| crystal | space group | method | phonon free energy Fph(200 K) [meV/atom] |
|---|---|---|---|
| FeRhBi | Amm2 | ML-r²SCAN | -8.0 |